{"formula": "tetragonal Y4Al2InGaNi2", "sg": "P4/mbm", "xc": "ML-r2SCAN", "Im ε_inter at ħω = 5 eV": 6.96}
{"formula": "monoclinic K8Ba7Cu8O15", "sg": "Pm", "xc": "ML-r²SCAN+U", "universal anisotropy index (5G_V/G_R + K_V/K_R − 6)": 0.43}
{"formula": "Tl3AlO6", "sg": "R-3", "xc": "ML-r2SCAN", "polaron-renormalized hole effective mass [m0]": 6.3}
{"formula": "orthorhombic Th2Ni3B6", "sg": "Cmmm", "xc": "ML-r2SCAN", "saturation magnetization [T]": 0.022}
{"formula": "hexagonal Zr6RuSn2", "sg": "P-62m", "xc": "ML-r2SCAN", "saturation magnetization [T]": 0.050}
{"formula": "rhombohedral KAgPb2Cl6", "sg": "R3", "xc": "ML-r²SCAN+rVV10", "E_coh with spin-orbit coupling [eV per atom]": 2.92}
{"formula": "orthorhombic Zr2Mn5Cr2Fe4O20", "sg": "Pna2_1", "xc": "ML-r²SCAN+U", "predicted E_g^dir [eV]": 0.94}
{"formula": "Ba2CaBi2CuH14", "sg": "C2/c", "xc": "ML-r²SCAN shifted to the HSE06 gap", "energy at which direct absorption first reaches 1 per micrometre [eV]": 2.38}
{"formula": "SrGeO2", "sg": "P21/m", "xc": "ML-r2SCAN", "splitting of the top two valence bands [eV]": 0.403}
{"formula": "rhombohedral Zr3TaZn8", "sg": "R3m", "xc": "ML-r2SCAN", "stiffness matrix element C13 [GPa]": 75}
{"formula": "monoclinic CoNi2Pd3", "sg": "C2", "xc": "ML-r2SCAN", "reflectance at 650 nm [%]": 70.0}
{"formula": "monoclinic Ga6Se7", "sg": "P2_1/m", "case": "at 300 K", "xc": "ML-r²SCAN+rVV10", "median group velocity of heat-carrying phonons [km s⁻¹]": 1.53}